ML-DFT-HSE06 predicts that the (201) surface of NaSrAlTiO5 in C2 (from the bulk band edges) has an ionization potential of 6.21 eV. ML-r2SCAN+rVV10 gives an InSiTe3(0001) slab in R-3 (from the bulk band edges) an ionization potential of 5.48 eV. ML-DFT-HSE06 predicts that the (01-13) surface of SrMg2Bi2 in P-3m1 (from the bulk band edges) has an ionization potential of 3.90 eV. ML-DFT-r2SCAN gives the (110) surface of Hf2Pd2GaBi in I-42d (from the bulk band edges) an ionization potential of 4.21 eV. ML-DFT-HSE06 gives the (010) surface of TlAl2P3 in Cc (from the bulk band edges) an ionization potential of 5.78 eV. ML-DFT-HSE06 gives the (11-20) surface of lithium calcium phosphide (Li4CaP2) in R-3m (from the bulk band edges) an ionization potential of 3.96 eV. ML-DFT-HSE06 predicts that the (10-14) surface of Bi2MnTiO6 in R3 (from the bulk band edges) has an ionization potential of 5.66 eV. ML-r2SCAN+rVV10 gives a Ba20H24N2O14K2(001) slab in P-1 (from the bulk band edges) an ionization potential of 3.53 eV.